RaCrTeF (P4/nmm) was studied in ML-r2SCAN, where its r2SCAN gap without the coupling equals 0.8 eV.
Within ML-r2SCAN, SrAgVO₄ (Cmcm) is found to have a r2SCAN gap without the coupling of 2.7 eV.
Within ML-r2SCAN, KCuAl₂Te₄ (I-4) is found to have a r2SCAN gap without the coupling of 1.9 eV.
Cs₃SnH₇ (P4/mbm) was studied in ML-r2SCAN, where its r2SCAN gap without the coupling equals 2.7 eV.
BaAl₃CrBi₂PdO₁₂ (P-1) was studied in ML-r2SCAN, where its r2SCAN gap without the coupling equals 1.4 eV.
NaZnF₃ (Pm-3m) was studied in ML-r2SCAN, where its r2SCAN gap without the coupling equals 4.3 eV.
SnF4 (C2/c) was studied in ML-r2SCAN, where its r2SCAN gap without the coupling equals 4.4 eV.
Within ML-r2SCAN, HfFeRuSi (F-43m) is found to have a r2SCAN gap without the coupling of 0.6 eV.